Estimates, from a fitted model

For each compound: ML-estimated C_33 [gigapascals]; ML-estimated Debye temperature Θ_D [kelvin]; ML-estimated highest phonon frequency [cm⁻¹]; ML-estimated volume per atom [Å³/atom]
BSi: 321, 910, 813, 11.55
Al0.2Ga0.8: 109, 280, 287, 18.65
CeGdCo₄B₄: 221, 450, 671, 12.31
KNaMo2SO8: 51, 290, 1031, 15.71
Mo16W5: 499, 430, 260, 15.60
ReB1.8N0.2: 899, 650, 857, 9.15
Dy0.97Eu0.03: 73, 180, 132, 31.8
YbH₃O₃: 119, 420, 2982, 8.82
HfGeS₄: 98, 260, 428, 21.8
AlCuF₅: 143, 460, 726, 11.31
SrAuF: 87, 220, 251, 20.6
Mg0.035Sc0.0105Zr0.0245Al0.93N: 332, 880, 813, 10.69
Mn3.1Sn0.9: 163, 290, 233, 15.57
tetragonal Ni₅Si₃ [I4/mcm]: 323, 460, 420, 11.26
LuSi₁.₄Ni₂B₀.₆C: 279, 360, 915, 12.24
Ca0.056Hf0.056Al0.888N0.9O0.1: 311, 760, 896, 11.20
hexagonal SrYb₂ [P6₃/mmc]: 27.3, 120, 108, 44.2
tetragonal MgP₂ [P4₁2₁2]: 83, 410, 482, 22.5
Sr(HO)₂: 35.5, 340, 3942, 11.96
GaSi: 133, 390, 380, 19.12
CRh3: 429, 380, 559, 11.96
Sr₃Ca₂Br₂F₈: 81, 320, 394, 17.22
trigonal K₃AgCr₂O₈ [P3̄m1]: 57, 260, 936, 16.20
La₄O: 97, 210, 247, 28.4